Estimates, from a fitted model

# ML-estimated forbidden gap [electron volts]; ML-estimated highest phonon frequency [wavenumbers]; ML-estimated melting point [kelvins]
CsSb(SeO4)2: 4.0, 931, 935
AlSe2NCl4: 3.1, 1092, 349
CsZr6CdCl14: 1.2, 391, 1029
Tl0.2Cs0.8RbP2Se8: 2.1, 459, 747
Mg2Al2S5: 4.4, 548, 1421
europium thioaluminate: 3.0, 486, 1583
VBi0.9As0.1Se2O8: 2.3, 937, 874
Al0.1Si0.9: 0.8, 505, 1211
Ge0.96Si0.04P: 1.0, 415, 949
La5As2Se9Cl3: 2.0, 264, 1316
BaLaSi4N7: 4.6, 1050, 2216
BaZnGe0.75Sn0.25S4: 3.3, 444, 1340
Ho5Cu6O4Se7: 2.0, 481, 1616
monoclinic KNaTiO3 (C2/c): 4.1, 795, 1217
CuGe0.2P1.8: 1.4, 468, 1031
CaSnAg2S4: 1.7, 359, 1142